## CaMgAl₂Si₃O₁₁ (P2₁/m), antimony-on-oxygen substitution (Sb_O)
ML-r2SCAN with HSE06 band edges results
remark: further charges may be stable
(0/−1) thermodynamic transition level above the valence band edge: 4.29 eV

## BaPtF6 (R-3m), K on Ba's site
ML-r2SCAN with HSE06 band edges results
remark: further charges may be stable
(0/−1) thermodynamic transition level above the valence band edge: 1.27 eV

## Ga₃AlP₄ (I-42m), phosphorus on the aluminum site (P_Al)
ML-r2SCAN with HSE06 band edges results
remark: further charges may be stable
(0/−1) thermodynamic transition level above the valence band edge: 2.08 eV

## NaBi(CO₃)₂ (C2/c), bismuth on the carbon site (Bi_C)
ML-r2SCAN with HSE06 band edges results
remark: further charges may be stable
(0/−1) thermodynamic transition level above the valence band edge: 2.18 eV